Machine-learning estimates for known or invented materials (not first-principles results):

AgBiCdF6 in P-6 by ML-DFT-HSE06 -> estimated band gap 4.8 eV
Ni2NbSb in Fm-3m by ML-r²SCAN+rVV10 -> mean linear thermal expansion at 300 K 14 ppm/K
NaScO2 in R-3m by ML-DFT-r2SCAN -> bulk modulus 115 GPa
Ra2CuGaO5 in Cmc21, Ra on the Ga site by ML-r²SCAN+rVV10 with HSE06 band edges (remark: further charges may be stable) -> transition level above valence band (+1/0) 0.8 eV
single-layer platinum diselenide in contact with ruthenium (0001) by ML-r²SCAN+rVV10 -> unrelaxed work of separation 1.9 J/m²
Si-Al-Ti-Sc-O glass (cation ratio Si:Al:Ti:Sc = 59:28:11:2) by ML-DFT-HSE06 (remark: a learned potential made the glass) -> estimated gap with tail states 4.6 eV
MnZr2Se4Te2 in C2/c by ML-r²SCAN+rVV10 -> shear modulus 16 GPa
Mg2Pa3Be2Sb6Cl14 in C2/c by ML-r²SCAN+rVV10 -> hole mass 7 m_e